Learned estimates of DFT results for real and hypothetical materials:

| formula | functional | remark | ideal work of separation (W$_{sep}$) [J m-2] |
|---|---|---|---|
| Co(0001) on BaF2(111) (fluorite structure) | ML-r²SCAN+rVV10 | this method failed a lab check | 0.55 |